Estimated by a model fitted to DFT

protactinium nitride (111) (Fm-3m) grown on In<sub>4</sub>Sn<sub>3</sub>O<sub>12</sub>(01-1) (P-1) by ML-r2SCAN+rVV10 (remark: this method failed a lab check: work of separation) → work of interfacial separation 6.84 J/m²
Nb<sub>4</sub>O<sub>5</sub>(100) (P4<sub>2</sub>/nmc) grown on erbium arsenide (100) (Fm-3m) by ML-r2SCAN+rVV10 → work of interfacial separation 2.3 J/m²